Machine-learning estimates, not calculations

[ML-estimated HSE06] 4H-SiC (P63mc), interstitial Cu next to interstitial vanadium (V, which isn't a vacancy) (remark: shallow levels aren't counted): (+2/+1) CTL above the VBM = 1.7 eV
[estimated HSE06] alpha-Al2O3 (R-3c), one B atom in place of a host Al atom immediately neighbouring substitutional N on the O site (remark: shallow levels aren't counted): +1/0 ionization level above the VBM = 1.97 eV
[surrogate r2SCAN] polar orthorhombic HfO2, Se on O moving with a neighbouring V_O with charge -2: energy barrier for diffusion (excluding formation) = 3.54 eV
[surrogate HSE06] InGaZnO4 (P2/m), Na on In's site next to interstitial F, an ordered alloy (remark: shallow levels aren't counted): ε(+1/0) − E_V = 0.46 eV